Machine-learning estimates, not calculations

Within ML-r²SCAN+rVV10, Cmcm TaB(010) on P-3m1 MgCl2(0001) (remark: this method failed a lab check: work of separation) is found to have a work of interfacial separation of 0.57 J m⁻².

Within ML-r²SCAN+rVV10, Pnma PdSi(011) deposited on Cmc2₁ Si₂N₂O(100) (remark: this method failed a lab check: work of separation) is found to have a work of interfacial separation of 2.41 J m⁻².